material=CaCdClO, property=ML-estimated band gap, value=3.12 eV
material=Cd₄GeS₆Co₀.₀₀₅Ni₀.₀₀₀₁, property=ML-estimated band gap, value=2.70 eV
material=Cs₂AgBiI₂.₂Br₃.₈, property=ML-estimated band gap, value=2.15 eV
material=K₄Ti₃S₁₄, property=ML-estimated band gap, value=1.69 eV
material=Sn0.1Si0.9O2, property=ML-estimated band gap, value=7.53 eV
material=ZnSiAg₂SO₃, property=ML-estimated band gap, value=2.88 eV
material=Rb₀.₉₄Cs₀.₀₆Cl, property=ML-estimated band gap, value=8.38 eV
material=NaBi(PS₃)₂, property=ML-estimated band gap, value=2.14 eV
material=SnSbTe, property=ML-estimated band gap, value=0.50 eV
material=Ba₂CoCl₅.₄F₀.₆, property=ML-estimated band gap, value=3.23 eV
material=Ho₂NiIrSe₆, property=ML-estimated band gap, value=0.64 eV
material=AgSrF₃ (No. 221), property=ML-estimated band gap, value=4.51 eV
material=Ag0.8105Rb0.0705Al5.544Se7.575, property=ML-estimated band gap, value=3.19 eV
material=Hf₀.₉₉V₀.₀₁S₂, property=ML-estimated band gap, value=1.84 eV
material=TmO(BrO3), property=ML-estimated band gap, value=3.17 eV
material=K2Cu(SeO3)2, property=ML-estimated band gap, value=3.05 eV